All values below are estimates from a machine-learned model of what the named method would give, not calculations or measurements. Some random noise has been added.

As for the Pd(001)/Pd-ended delafossite-type PdCoO2(0001) interface after the addition of B at 1 monolayer coverage (remark: not checked against measurements), the work of separation (relaxed, with the impurity staying on whichever surface gives the lower energy) with surrogate r2SCAN comes out at 4.23 J/m².
What does surrogate r2SCAN give for the relaxed separation work of Rh(001)/polar orthorhombic hafnia-type ZrO2(100) with 1.9e14 atoms/cm² of N between film and substrate (remark: not checked against measurements)? about 0.9 J/m2.
Modelling the Ir(111)/Fe2P-type Pd2Si(11-21) boundary decorated with C at an areal density of 11.3 nm^-2 (remark: this method has passed no lab check, and failed one on pairs that react) with surrogate r2SCAN+rVV10, one finds that the relaxed work of separation (impurity left on the energetically preferred surface) is 2.31 J/m².
For the Pd(111)/BaO-ended cubic perovskite-type BaSnO3(001) junction incorporating Cl at an areal density of 5.9 nm^-2 (remark: not checked against measurements), the surrogate r2SCAN work of adhesion (energy per area to part the interface into relaxed surfaces, leaving the impurity where the energy is lower) is 0.4 J/m2.
